an ML model of a learned potential gives amorphous Si77Mo23 oxide a density of 2.6 g/cm3.

an ML model of a learned potential gives amorphous SiO<sub>2</sub>–WO<sub>3</sub>–Al<sub>2</sub>O<sub>3</sub> (78.6 mol% SiO<sub>2</sub>, 19.4 mol% WO<sub>3</sub>, 2 mol% Al<sub>2</sub>O<sub>3</sub>) a density of 2.8 g/cm3.

an ML model of a learned potential gives amorphous SiO<sub>2</sub>-TiO<sub>2</sub> (molar ratio 53:47) a density of 2.9 g/cm3.

an ML model of a learned potential predicts that amorphous MgO–Ga<sub>2</sub>O<sub>3</sub> (71 mol% MgO, 29 mol% Ga<sub>2</sub>O<sub>3</sub>) has a density of 3.6 g/cm3.

an ML model of a learned potential gives amorphous SiO<sub>2</sub>–Y<sub>2</sub>O<sub>3</sub>–SrO (79.8 mol% SiO<sub>2</sub>, 9.3 mol% Y<sub>2</sub>O<sub>3</sub>, 10.9 mol% SrO) a density of 2.9 g/cm3.

an ML model of a learned potential gives amorphous Si<sub>0.6</sub>Ti<sub>0.4</sub>O<sub>1.53</sub>N<sub>0.31</sub> a density of 3.0 g/cm3.

an ML model of a learned potential predicts that amorphous Si96La4 oxynitride with 21% N has a density of 2.6 g/cm3.

an ML model of a learned potential gives amorphous Al45Sb32Ti23 oxynitride with 21% N a density of 4.2 g/cm3.